Surrogate-model predictions

Q: What does surrogate r2SCAN+rVV10 give for P42/mnm CrO2(110) on C2/m CuAl(11-2)?
A: The W_sep is 2.4 J/m2.

Task: estimate the surrogate r2SCAN+rVV10 result for R-3m LiPb(01-12) on Pm-3m HfIr3(100).
Answer: W_sep 3.1 J/m2

Q: What does surrogate r2SCAN+rVV10 give for Im-3m Nb(100) on C2/m Sc2Si2O7(010) (remark: this method failed a lab check: work of separation)?
A: The W_sep is 1.7 J/m2.

Q: What does surrogate r2SCAN+rVV10 give for fcc Au(100)/1T'-MoTe2(001)?
A: The W_sep is 1 J/m2.

Q: What does surrogate r2SCAN+rVV10 give for cubic ZrC(100)/L12 VIr3(110)?
A: The W_sep is 3.5 J/m2.

Q: What does surrogate r2SCAN+rVV10 give for hexagonal TaB2(10-11)/cubic LuPd(111)?
A: The W_sep is 2.7 J/m2.

Task: estimate the surrogate r2SCAN+rVV10 result for P-3m1 PtSe2(0001) on P-3m1 Ac2O3(0001) (remark: this method failed a lab check: work of separation).
Answer: W_sep 0.8 J/m2

Q: What does surrogate r2SCAN+rVV10 give for orthorhombic W2C(010)/fcc Au(110)?
A: The W_sep is 3.2 J/m2.

Task: estimate the surrogate r2SCAN+rVV10 result for fcc Pt(100)/orthorhombic LiC(101) (remark: this method failed a lab check: work of separation).
Answer: W_sep 1.9 J/m2

Q: What does surrogate r2SCAN+rVV10 give for Al3Sc(111) on V-ended V2AlC(0001) (211 MAX structure) (remark: this method has passed no lab check, and failed one on pairs that react)?
A: The W_sep is 3.9 J/m2.

Q: What does surrogate r2SCAN+rVV10 give for P63/mmc AuSn(0001) on Fm-3m HgPo(100)?
A: The W_sep is 1.5 J/m2.

Q: What does surrogate r2SCAN+rVV10 give for hexagonal YCu5(0001)/hexagonal MoC(10-11)?
A: The W_sep is 3.2 J/m2.

Q: What does surrogate r2SCAN+rVV10 give for tetragonal TiAlN2(001) [rock salt (100)]/rhombohedral Bi2Se3(0001) (remark: this method failed a lab check: work of separation)?
A: The W_sep is 1 J/m2.

Task: estimate the surrogate r2SCAN+rVV10 result for hexagonal Co(0001)/tetragonal Ba2ZnN2(001) (remark: this method failed a lab check: work of separation).
Answer: W_sep 1 J/m2

Q: What does surrogate r2SCAN+rVV10 give for hexagonal Re(10-10)/AlB2-type YSi2(11-20)?
A: The W_sep is 3.3 J/m2.

Q: What does surrogate r2SCAN+rVV10 give for SiO2(100) [I-42d]/Ruddlesden-Popper Ba2ZrS4(001)?
A: The W_sep is 1.7 J/m2.